A fitted model's guesses

When Cu41Ti24Mg19Co16 metallic glass is calculated with ML-r²SCAN (remark: a learned potential made the glass; the modulus is about 15% above a fully relaxed glass's), the Young's modulus is 87 GPa.

We ran ML-r2SCAN+rVV10 on a-Al2O3-Y2O3-SiO2-B2O3 (26.1 mol% SiO2, 22.6 mol% Y2O3 and 9.6 mol% B2O3, balance Al2O3) (remark: a learned potential made the glass) and found that its Young's modulus is 108 GPa.